Values estimated by a neural network:

Hf2ZrIrPd2Ga3 (space group Amm2, #38) | ML-DFT (r2SCAN) | permittivity at 633 nm (ε2): 22.5
La2InGa4 (space group Immm, #71) | ML-DFT (r2SCAN) | permittivity at 633 nm (ε2): 22.9
TiNb2B6 (space group Cm, #8) | ML-DFT (r2SCAN) | permittivity at 633 nm (ε2): 18.0
YPtAg4 (space group Cmcm, #63) | ML-DFT (r2SCAN) | permittivity at 633 nm (ε2): 12.8